Machine-learning estimates for materials that may not exist (not first-principles results)

ML-r²SCAN+rVV10 gives ZnO(11−20) covered by Ta(110) (remark: this method failed a lab check) a separation work of 2.84 J/m^2.

ML-r²SCAN+rVV10 gives Pt(111) on Si-ended La2SiO5(010) (X1 oxyorthosilicate structure) (remark: this method failed a lab check) a separation work of 1.01 J/m^2.

ML-r²SCAN+rVV10 predicts that Ti-terminated Ti$_3$SiC$_2$(0001) covered by Re(0001) (remark: this method failed a lab check) has a separation work of 5.25 J/m^2.

ML-r²SCAN+rVV10 gives CaWO$_4$(112) covered by Re(0001) (remark: this method failed a lab check) a separation work of 1.00 J/m^2.

ML-r²SCAN+rVV10 predicts that NiSi(011) covered by Al(111) (remark: this method failed a lab check) has a separation work of 2.27 J/m^2.

ML-r²SCAN+rVV10 predicts that RuO$_2$(101) covered by Ni(111) (remark: this method failed a lab check) has a separation work of 2.70 J/m^2.

ML-r²SCAN+rVV10 gives WSi$_2$(110) covered by Pt$_3$Sn(111) (remark: this method failed a lab check) a separation work of 3.58 J/m^2.

ML-r²SCAN+rVV10 predicts that YVO$_4$(110) covered by Cu(001) (remark: this method failed a lab check) has a separation work of 0.84 J/m^2.

ML-r²SCAN+rVV10 gives Ca-terminated CaSnO$_3$(010) covered by Mo(110) (remark: this method failed a lab check) a separation work of 1.35 J/m^2.

ML-r²SCAN+rVV10 gives bixbyite-type In$_2$O$_3$(110) covered by Al$_3$Sc(111) (remark: this method failed a lab check) a separation work of 1.97 J/m^2.

ML-r²SCAN+rVV10 gives TaSi$_2$(10−11) covered by Ca(001) (remark: this method failed a lab check) a separation work of 2.08 J/m^2.

ML-r²SCAN+rVV10 gives VN(110) covered by Cu$_3$Au(111) (remark: this method failed a lab check) a separation work of 2.61 J/m^2.

ML-r²SCAN+rVV10 predicts that N-terminated Ta$_2$N(11−21) covered by Al$_3$Sc(111) (remark: this method failed a lab check) has a separation work of 2.47 J/m^2.

ML-r²SCAN+rVV10 predicts that Tl(0001) on V-ended V3Si(111) (A15 structure) (remark: this method failed a lab check) has a separation work of 1.93 J/m^2.

ML-r²SCAN+rVV10 gives PtCoO$_2$(11−20) covered by Ir(111) (remark: this method failed a lab check) a separation work of 2.67 J/m^2.

ML-r²SCAN+rVV10 gives Pd(111) on Ta2C(0001) (anti-CdI2 structure) (remark: this method failed a lab check) a separation work of 5.62 J/m^2.